Formula  Space group  Method  Unscreened Drude plasma energy [eV]
CaZn2Co24Ni6Pd3Pt8  P4/mmm, No. 123  ML-r²SCAN  4.71
ordered In0.5Al0.5  P21/m, No. 11  ML-r²SCAN  10.12
Fe2PdAl  F-43m, No. 216  ML-r²SCAN  6.16
Sr3Fe3Pt7Rh3  I4/mmm, No. 139  ML-r²SCAN  3.13
La4Ir3Ga16  P4/mmm, No. 123  ML-r²SCAN  2.67
La7Pt4Au  Cm  ML-r²SCAN  2.32
NbCoNiIn  F-43m, No. 216  ML-r²SCAN  2.24
La2Rh2Al  Immm, No. 71  ML-r²SCAN  3.69
ZnRhFe2  P4/mmm, No. 123  ML-r²SCAN  5.19
Ca3Zn2Si6Ag2  Amm2, No. 38  ML-r²SCAN  3.71
SrCu2Ag3  P6/mmm, No. 191  ML-r²SCAN  6.41
ZrTa5Mo4  P-6m2, No. 187  ML-r²SCAN  5.51
Mg2RuPt  Fm-3m, No. 225  ML-r²SCAN  6.48
LaPd2Au  P4/mmm, No. 123  ML-r²SCAN  3.77
Nb4Ru4Ir  I4/mmm  ML-r²SCAN  4.10
Ga2RuPt  P4/mmm, No. 123  ML-r²SCAN  5.26